Machine-learning estimates for possibly hypothetical materials (not first-principles results):

diamond(110) with a Pt2Ge overlayer | ML-DFT-r2SCAN | interface energy per unit area 4.11 J/m2
InAlP2(110) with a Cu3Se2 overlayer | ML-DFT-r2SCAN | interface energy per unit area 0.33 J/m2
germanium(110) with a TaRh3 overlayer | ML-DFT-r2SCAN | interface energy per unit area 0.45 J/m2
zinc oxide (0001) with a V3Pd overlayer | ML-DFT-r2SCAN | interface energy per unit area -1.06 J/m2
NiSi2 on β-Ga2O3(001) | ML-DFT-r2SCAN | interface energy per unit area 0.82 J/m2
cadmium sulfide (10-10) with a VSn2 overlayer | ML-DFT-r2SCAN | interface energy per unit area 0.53 J/m2
zinc telluride (001) with a MgIn overlayer | ML-DFT-r2SCAN | interface energy per unit area -0.12 J/m2
O-terminated diamond(111) with an Yb3Ge5 overlayer | ML-DFT-r2SCAN | interface energy per unit area -4.94 J/m2
O-terminated diamond(111) with a VIr overlayer | ML-DFT-r2SCAN | interface energy per unit area -3.94 J/m2
zinc sulfide (110) with a LaPt5 overlayer | ML-DFT-r2SCAN | interface energy per unit area 0.59 J/m2
aluminum antimonide (110) with a Ni3Sb overlayer | ML-DFT-r2SCAN | interface energy per unit area 0.46 J/m2
gallium arsenide (110) with an YGa overlayer | ML-DFT-r2SCAN | interface energy per unit area -0.59 J/m2
α-Ga2O3(11-20) with a RhGa overlayer | ML-DFT-r2SCAN | interface energy per unit area 1.45 J/m2
c-BN(001) with a tantalum digermanide overlayer | ML-DFT-r2SCAN | interface energy per unit area 4.32 J/m2
silicon(111) with a TaPd3 overlayer | ML-DFT-r2SCAN | interface energy per unit area -0.05 J/m2
InAlP2(001) with a NbPtSi overlayer | ML-DFT-r2SCAN | interface energy per unit area 1.08 J/m2